Rough figures, taken from calculations and perturbed at random

[approximate HSE06] AlN, Mg_Al-C_N complex: E_bind (C_N (q = +1) + Mg_Al (q = -1) -> (C_N–Mg_Al) (q = 0), energy released on pairing) = 0.9 eV
[approximate HSE06] monoclinic ZrO2 (P21/c), N on O's site next to N on O's site: E_bind (neutral pair from neutral constituents, energy released on pairing) = 2.49 eV
[approximate r2SCAN] GaN (P63mc), Co migration by the interstitial mechanism, wurtzite, charge +1, unpaired electrons: 2: barrier to migration along the (0 0 1) plane = 1.19 eV
[approximate HSE06] monoclinic HfO2 (P21/c), S_O-Ca_Hf complex: E_bind (Ca_Hf (q = -2) + S_O (q = +2) -> (Ca_Hf–S_O) (q = 0), energy released on pairing) = 2.01 eV
[approximate HSE06] alpha-Al2O3 (R-3c), Cu_i-C_O complex (remark: the host may rearrange around C_O–Cu_i(+3); a level of C_O–Cu_i may be missing): trap level Et − Ev (3+/+) = 2.54 eV
[approximate HSE06] 4H-SiC (P63mc), Ti on Si's site next to a vacancy of Si (remark: Ti_Si–v_Si(-4) may not be converged; Ti_Si–v_Si can rearrange into a lower defect; v_Si can rearrange into a lower defect): E_bind (Ti_Si (q = -1) + V_Si (q = -3) -> (Ti_Si–V_Si) (q = -4), energy released on pairing) = 0.68 eV
[approximate HSE06] zinc blende GeSi, B_Si-As_Si complex, an ordered alloy (remark: As_Si–B_Si(0) can rearrange into a lower defect; B_Si(-1) can rearrange into a lower defect): E_bind (As_Si (q = +1) + B_Si (q = -1) -> (As_Si–B_Si) (q = 0), energy released on pairing) = 0.57 eV
[approximate HSE06] zinc-blende GaAs (F-43m), Ga on As's site next to Mg on Ga's site: E_bind (Fermi energy at the conduction band edge, energy released on pairing) = -1.01 eV
[approximate HSE06] bixbyite In2O3 (Ia-3), Al on In's site next to Mo on In's site: E_bind (Al_In (q = 0) + Mo_In (q = +3) -> (Al_In–Mo_In) (q = +3), energy released on pairing) = 0.16 eV
[approximate HSE06] diamond cubic Si (Fd-3m), As on Si's site next to C on Si's site: E_bind (As_Si (q = +1) + C_Si (q = 0) + 2 e⁻ -> (As_Si–C_Si) (q = -1), energy released on pairing) = 0.6 eV
[approximate HSE06] cubic Sc2O3 (Ia-3), F on O's site next to N on O's site: trap level Et − Ev (0/-) = 6.18 eV
[approximate r2SCAN] La2O3 (P-3m1), interstitial potassium diffusion, hexagonal, q = +1: barrier to migration along the (0 0 1) plane = 0.98 eV